# Approximate values from a learned model (not simulated directly)

[ML-r²SCAN] gallium orthoborate [P2₁/c, #14], (101) facet: surface energy = 0.9 J/m²